Machine-learning estimates, not calculations

According to surrogate r2SCAN+rVV10, P-62m TaN(10-11) on Pnma Co2Si(001) has an ideal work of separation of 3.29 J m-2. At the surrogate r2SCAN+rVV10 level, the cubic Al(100)/tetragonal Nb$_{5}$Se$_{4}$(110) interface shows an ideal work of separation of 1.32 J m-2. According to surrogate r2SCAN+rVV10, the orthorhombic Ag$_{3}$Sn(021)/tetragonal Sn(101) interface has an ideal work of separation of 1.28 J m-2. According to surrogate r2SCAN+rVV10, the tetragonal PdHg(101)/tetragonal Ti$_{3}$Ge(110) interface has an ideal work of separation of 2.6 J m-2. At the surrogate r2SCAN+rVV10 level, the rhombohedral B$_{6}$P(0001)/rhombohedral NiCl$_{2}$(0001) interface shows an ideal work of separation of 0.26 J m-2. According to surrogate r2SCAN+rVV10, the cubic V(110)/cubic NiSi$_{2}$(111) interface has an ideal work of separation of 3.92 J m-2. According to surrogate r2SCAN+rVV10, the cubic ScS(100)/tetragonal BaTiO$_{3}$(100) interface (remark: this method failed a lab check: work of separation) has an ideal work of separation of 1.49 J m-2. According to surrogate r2SCAN+rVV10, Pbam Ru5Si3(110) on P-6m2 LiPd(10-10) has an ideal work of separation of 3.74 J m-2. At the surrogate r2SCAN+rVV10 level, the tetragonal IrO$_{2}$(100)/cubic TmNiSb(110) interface (remark: this method failed a lab check: work of separation) shows an ideal work of separation of 3.45 J m-2. According to surrogate r2SCAN+rVV10, Fm-3m Na2Se(111) on C2/c Ta2O5(100) has an ideal work of separation of 0.47 J m-2. According to surrogate r2SCAN+rVV10, the hexagonal Ti$_{3}$AlC$_{2}$(0001)/cubic LiCl(100) interface (remark: this method failed a lab check: work of separation) has an ideal work of separation of 0.78 J m-2. At the surrogate r2SCAN+rVV10 level, the cubic YSb(100)/tetragonal TaO$_{2}$(100) interface shows an ideal work of separation of 1.02 J m-2. At the surrogate r2SCAN+rVV10 level, the hexagonal ZrTe(11-20)/cubic YZn(111) interface shows an ideal work of separation of 1.86 J m-2. At the surrogate r2SCAN+rVV10 level, R-3m Bi(01-12) on Pnma PtSi(101) shows an ideal work of separation of 1.45 J m-2. According to surrogate r2SCAN+rVV10, the cubic Cr(110)/trigonal CaCd$_{2}$P$_{2}$(10-11) interface (remark: this method failed a lab check: work of separation) has an ideal work of separation of 2.21 J m-2. According to surrogate r2SCAN+rVV10, Nb(110) on LaAlO3(11−20) (rhombohedral perovskite structure) (remark: this method failed a lab check: a work of adhesion's change between two substrates) has an ideal work of separation of 1.96 J m-2. At the surrogate r2SCAN+rVV10 level, the cubic SrZrO$_{3}$(100)/cubic C(100) interface shows an ideal work of separation of 2.22 J m-2. According to surrogate r2SCAN+rVV10, Cmcm ZrGe2(021) on Fm-3m ThO2(110) (remark: this method failed a lab check: work of separation) has an ideal work of separation of 0.67 J m-2. At the surrogate r2SCAN+rVV10 level, the cubic MgPd(110)/tetragonal Na$_{2}$HgO$_{2}$(110) interface (remark: this method failed a lab check: work of separation) shows an ideal work of separation of 1.69 J m-2. According to surrogate r2SCAN+rVV10, the TaN(10-10) (P-62m)/cubic YNi$_{2}$(110) interface has an ideal work of separation of 4.24 J m-2. According to surrogate r2SCAN+rVV10, P4/mmm Sr2Nb5O9(001) on C2/m As2Te3(100) (remark: this method failed a lab check: work of separation) has an ideal work of separation of 0.81 J m-2. According to surrogate r2SCAN+rVV10, the cubic Bi$_{2}$Ir$_{2}$O$_{7}$(100)/cubic Po(100) interface has an ideal work of separation of 0.74 J m-2. According to surrogate r2SCAN+rVV10, Pnma ZrPtGe(100) on I4/mmm Y2BiO2(001) has an ideal work of separation of 3.17 J m-2. At the surrogate r2SCAN+rVV10 level, the cubic Rh(110)/tetragonal Ti$_{5}$Si$_{4}$(101) interface shows an ideal work of separation of 5.55 J m-2. According to surrogate r2SCAN+rVV10, the trigonal Ta$_{2}$C(0001)/hexagonal Y$_{5}$Si$_{3}$(0001) interface has an ideal work of separation of 3.6 J m-2. At the surrogate r2SCAN+rVV10 level, the orthorhombic Bi$_{2}$TeO$_{6}$(110)/tetragonal MgH$_{2}$(101) interface shows an ideal work of separation of 1.44 J m-2. At the surrogate r2SCAN+rVV10 level, the cubic GeTe(110)/cubic SnF$_{3}$(111) interface shows an ideal work of separation of 0.22 J m-2. At the surrogate r2SCAN+rVV10 level, Y(0001) on BaSO4(100) (baryte structure) (remark: this method failed a lab check: a work of adhesion's change between two substrates) shows an ideal work of separation of 1.17 J m-2. According to surrogate r2SCAN+rVV10, the hexagonal WC(11-20)/orthorhombic ScGe$_{2}$(001) interface has an ideal work of separation of 3.2 J m-2. According to surrogate r2SCAN+rVV10, F-43m BAs(100) on Fm-3m TbN(100) has an ideal work of separation of 2.37 J m-2. According to surrogate r2SCAN+rVV10, the tetragonal MoB(001)/rhombohedral Ca$_{2}$AsI(10-14) interface (remark: this method failed a lab check: work of separation) has an ideal work of separation of 1.19 J m-2. According to surrogate r2SCAN+rVV10, I-42d CuPN2(101) on P63/mmc BaAgP(10-10) has an ideal work of separation of 1.93 J m-2.